Properties predicted by machine learning for possibly hypothetical materials (not calculations).

Within ML-DFT-r2SCAN, Zr17Ge7C6 (P1) is found to have an elastic modulus (E) of 215 GPa.